Estimates from a network trained on simulations for possibly hypothetical materials:

When PdSn4 on a GaAs(100) substrate is calculated with ML-r2SCAN, the interface energy is 0.64 J/m².